Machine-learning estimates, not calculations

We ran surrogate HSE06 on a nearest-neighbor pair of a H_i interstitial and Nb on the B site in bulk hexagonal BN and found that its stabilization energy of the pair in Nb_B(+1) + H_i(-1) → Nb_B–H_i(0) is 2.9 eV.
When substitutional Fe on the Si sublattice beside C in place of one Si atom in 3C-SiC [F-43m] is calculated with estimated HSE06, the charge-neutral pair binding energy is 0.18 eV.
We ran estimated HSE06 on a complex of Ti substituting for Al and a Li interstitial in wurtzite AlN (remark: shallow levels aren't counted) and found that its (+2/+1) level measured from the valence band maximum is 2.8 eV.
We ran surrogate HSE06 on a single Na atom replacing Si and substitutional P on the Si site side by side in β-Si3N4 and found that its fixed-charge binding energy (q = -4) is -0.45 eV.
When a single Be atom replacing Y in the first coordination shell of an interstitial Fe atom in cubic Y2O3 [Ia-3] is calculated with ML-estimated HSE06 (remark: shallow levels aren't counted), the +1/0 level below the conduction band minimum is 2.85 eV.
We ran ML-HSE06 on Ge on Mo's site next to In on Mo's site in bulk 2H-MoS2 (remark: shallow levels aren't counted) and found that its -1/-2 charge-state transition energy above the VBM is 0.43 eV.
When the nearest-neighbour configuration of the F_i defect and Br at a site normally held by O in m-HfO2 is calculated with ML-predicted HSE06 (remark: shallow levels aren't counted), the 0/-2 level below the conduction band minimum is 0.31 eV.
We ran ML-HSE06 on the nearest-neighbour configuration of Cl at a site normally held by N and As substituting for N in wurtzite GaN [P63mc] (remark: shallow levels aren't counted) and found that its ε(+2/0) above the valence band maximum is 2.99 eV.
We ran ML-HSE06 on As at an O site next to an Y_Si substitution in α-quartz SiO2 (remark: shallow levels aren't counted) and found that its energy of the +4/+3 transition above the valence band top is 0.47 eV.
When migration of interstitial Te in SrTiO3 [I4/mcm] (tetragonal, charge +2) is calculated with ML-estimated r2SCAN, the migration enthalpy is 1.28 eV.
We ran ML-predicted r2SCAN on In on interstitial sites, q = +1 in Ga2O3 (β-phase) and found that its energy barrier for diffusion (excluding formation) is 0.82 eV.
When a complex of a lithium interstitial and a manganese interstitial in diamond cubic Si is calculated with surrogate HSE06 (remark: shallow levels aren't counted), the +1/0 level relative to the VBM is 0.95 eV.
When a Si_Sn substitution paired with an Y atom occupying a Sn site in α-SnO is calculated with ML-estimated HSE06, the neutral-state association energy is 0.18 eV.
We ran estimated HSE06 on the Te_As-N_i pair in zinc-blende GaAs (remark: shallow levels aren't counted) and found that its transition level for +1/0 relative to the VBM is 0.18 eV.
When zinc in place of one silicon atom beside molybdenum in place of one silicon atom in sinoite (Si2N2O) is calculated with surrogate HSE06, the binding energy (positive if they attract) (Fermi level at the conduction band's bottom) is -1.51 eV.
We ran estimated HSE06 on substitutional Mg on the C site in the first coordination shell of one Cu atom in an interstitial position in cubic diamond (C) and found that its charge-neutral pair binding energy is 4.75 eV.
When the Zn interstitial [0] in α-Al2O3 is calculated with ML-predicted r2SCAN, the energy barrier for diffusion (excluding formation) is 1.42 eV.
We ran ML-estimated HSE06 on the F interstitial immediately neighbouring Mg on the Ga sublattice in InGaZnO4 [P2/m] (an ordered alloy) (remark: shallow levels aren't counted) and found that its transition level above valence band (0/-1) is 0.86 eV.
When interstitial C atoms with charge -2 in zircon, ZrSiO4 is calculated with ML-predicted HSE06, the migration barrier is 1.36 eV.
When Si on O's site next to Ti on In's site in bixbyite In2O3 is calculated with ML-HSE06 (remark: shallow levels aren't counted), the depth of the +1/0 level below the CBM is 0.41 eV.
We ran ML-HSE06 on a single Ga atom replacing Si directly beside C on the Si sublattice in zinc-blende SiGe [F-43m] (an ordered alloy) and found that its complex binding energy, C_Si(0) + Ga_Si(-1) → C_Si–Ga_Si(-1) is 0.09 eV.
We ran ML-r2SCAN on Au migration by the interstitial mechanism in AlAs [F-43m] (zinc-blende, charge -1) and found that its migration barrier is 0.72 eV.
We ran ML-estimated HSE06 on the nearest-neighbour configuration of N substituting for O and a vacancy on the O sublattice in cuprite Cu2O and found that its pair binding energy (N_O(-1) + v_O(0) → N_O–v_O(-1)) is 0 eV.
When the first-neighbour pair formed by W occupying one Zr site and one Sn atom in place of a host Zr atom in monoclinic ZrO2 is calculated with ML-HSE06, the binding energy (positive if they attract) (Sn_Zr(0) + W_Zr(+2) → Sn_Zr–W_Zr(+2)) is 0.26 eV.
When B on interstitial sites, q = +3 in YF3 (orthorhombic) is calculated with ML-estimated r2SCAN, the migration barrier is 1.06 eV.
When C(i)(+4) in zinc-blende InP is calculated with estimated HSE06, the diffusion barrier is 1.82 eV.
When the nearest-neighbour pair of one Zn atom in place of a host Zr atom and Mn on the Zr sublattice in HfZrO4 [Pc] (an ordered alloy) is calculated with estimated HSE06, the stabilization energy of the pair in Mn_Zr(-1) + Zn_Zr(-2) → Mn_Zr–Zn_Zr(-3) is -0.04 eV.
We ran ML-HSE06 on the C_O-H_i complex in quartz-type GeO2 and found that its fixed-charge binding energy for C_O(+2) + H_i(+1) → C_O–H_i(+3) is -0.87 eV.
When a nearest-neighbor pair of a vacancy on the Sn site and a Te_O substitution in rutile SnO2 is calculated with ML-predicted HSE06, the fixed-charge binding energy for Te_O(+2) + v_Sn(0) → Te_O–v_Sn(+2) is 6.34 eV.
We ran estimated HSE06 on Cd on W's site next to Sc on W's site in 2H-WSe2 and found that its binding energy of the neutral pair is 0.93 eV.
When As on O moving with a neighbouring V_O, q = +3 in Sc2O3 [Ia-3] (bixbyite) is calculated with surrogate r2SCAN, the long-range migration barrier is 2.02 eV.
When interstitial F next to interstitial K in wurtzite ZnO [P63mc] is calculated with surrogate HSE06, the fixed-charge binding energy for F_i(-1) + K_i(+1) → F_i–K_i(0) is 0.81 eV.